Properties predicted by machine learning for possibly hypothetical materials:

Q: What does ML-DFT-r2SCAN give for BaCu2LaSi2 in P-3m1?
A: The RMS Fermi velocity is 5.02 ×10⁵ m/s.

Q: What does ML-DFT-r2SCAN give for Ca4InMg2Pd in R-3m?
A: The RMS Fermi velocity is 5.91 ×10⁵ m/s.

Q: What does ML-DFT-r2SCAN give for Cr2NbSr6 in P-31m?
A: The RMS Fermi velocity is 2.45 ×10⁵ m/s.

Task: estimate the ML-DFT-r2SCAN result for Au4Mn2Zn3 in P2/m.
Answer: RMS Fermi velocity 6.86 ×10⁵ m/s

Q: What does ML-DFT-r2SCAN give for Au5CuW2 in P2/m?
A: The RMS Fermi velocity is 6.72 ×10⁵ m/s.

Q: What does ML-DFT-r2SCAN give for LaNi9Y2 in R-3m?
A: The RMS Fermi velocity is 2.30 ×10⁵ m/s.

Task: estimate the ML-DFT-r2SCAN result for Pd10Sc2Ti15Zr3 in P4/mmm.
Answer: RMS Fermi velocity 2.57 ×10⁵ m/s

Q: What does ML-DFT-r2SCAN give for HfIn6Sc5 in Immm?
A: The RMS Fermi velocity is 4.49 ×10⁵ m/s.

Q: What does ML-DFT-r2SCAN give for LaMg8Sc3 in R3m?
A: The RMS Fermi velocity is 2.91 ×10⁵ m/s.

Q: What does ML-DFT-r2SCAN give for OsTi2V in Fm-3m?
A: The RMS Fermi velocity is 3.57 ×10⁵ m/s.

Q: What does ML-DFT-r2SCAN give for As3Au4NSr2 in P-4m2?
A: The RMS Fermi velocity is 5.22 ×10⁵ m/s.

Q: What does ML-DFT-r2SCAN give for MgSnZn in Imma?
A: The RMS Fermi velocity is 10.0 ×10⁵ m/s.

Task: estimate the ML-DFT-r2SCAN result for AuMg6Pt2Zn in R3.
Answer: RMS Fermi velocity 7.50 ×10⁵ m/s

Task: estimate the ML-DFT-r2SCAN result for PdRh3Zn4 in I4/mmm.
Answer: RMS Fermi velocity 7.08 ×10⁵ m/s

Q: What does ML-DFT-r2SCAN give for CeNi3GeB in P6/mmm?
A: The RMS Fermi velocity is 2.32 ×10⁵ m/s.

Task: estimate the ML-DFT-r2SCAN result for CaGe2IrY in C2/m.
Answer: RMS Fermi velocity 3.93 ×10⁵ m/s

Q: What does ML-DFT-r2SCAN give for Cr9Fe3Hf6Li2 in C2/m?
A: The RMS Fermi velocity is 1.96 ×10⁵ m/s.

Task: estimate the ML-DFT-r2SCAN result for Ta16Nb4V15Mo5 in P42/mmc.
Answer: RMS Fermi velocity 2.73 ×10⁵ m/s

Q: What does ML-DFT-r2SCAN give for ordered AlSe0.2S0.8 in Immm?
A: The RMS Fermi velocity is 7.80 ×10⁵ m/s.

Q: What does ML-DFT-r2SCAN give for CoCr2Te4 in C2/m?
A: The RMS Fermi velocity is 4.05 ×10⁵ m/s.

Task: estimate the ML-DFT-r2SCAN result for IrLaP2Rh in P4/nmm.
Answer: RMS Fermi velocity 3.96 ×10⁵ m/s

Task: estimate the ML-DFT-r2SCAN result for GeMgRu in P-62m.
Answer: RMS Fermi velocity 3.73 ×10⁵ m/s

Q: What does ML-DFT-r2SCAN give for Zn2Cu10SiNi8 in F-43m?
A: The RMS Fermi velocity is 4.56 ×10⁵ m/s.

Task: estimate the ML-DFT-r2SCAN result for Pt2SnY5 in I4/mcm.
Answer: RMS Fermi velocity 2.21 ×10⁵ m/s